Estimated by a model fitted to DFT

According to ML-estimated r²SCAN+rVV10, orthorhombic Pd3Te2(010) on hexagonal Nb2AlC(0001) has a W_sep of 3.6 J/m².
According to ML-estimated r²SCAN+rVV10, P-6m2 ZrTe(10-10) on P-3m1 Ho2O2Se(01-11) (remark: this method failed a lab check: work of separation) has a W_sep of 0.4 J/m².
At the ML-estimated r²SCAN+rVV10 level, tetragonal Zr2Si(001) on fcc Al(100) shows a W_sep of 3.5 J/m².
At the ML-estimated r²SCAN+rVV10 level, orthorhombic BaAg2(011) on fcc Au(110) shows a W_sep of 2 J/m².